{"compound": "rhombohedral Ba₆V₃SbO₁₆", "space_group": "R3m, rhombohedral", "method": "ML-HSE", "electronic permittivity": 3.43}
{"compound": "monoclinic Ba₂Ga₂AsPO₂", "space_group": "C2/c, monoclinic", "method": "ML-r²SCAN", "electronic permittivity": 6.79}
{"compound": "triclinic CuAl₃SnAs₄Se", "space_group": "P1, triclinic", "method": "ML-r²SCAN", "electronic permittivity": 10.2}
{"compound": "monoclinic La₂Si₂O₇ (lanthanum pyrosilicate)", "space_group": "P2₁/c, monoclinic", "method": "ML-r²SCAN", "electronic permittivity by r2SCAN": 3.23}
{"compound": "Fe-langasite Ba₃Fe₃TaSi₂O₁₄", "method": "ML-HSE", "electronic permittivity": 3.52}
{"compound": "trigonal MgZnO₂", "space_group": "P3m1, trigonal", "method": "ML-r²SCAN", "electronic permittivity": 3.48}
{"compound": "CrO3", "space_group": "P-1", "method": "ML-r²SCAN", "electronic permittivity": 3.94}
{"compound": "monoclinic Sr₂CuTeO₆ (strontium copper tellurate)", "space_group": "Cm, monoclinic", "method": "ML-r2SCAN and HSE06", "electronic permittivity": 3.75}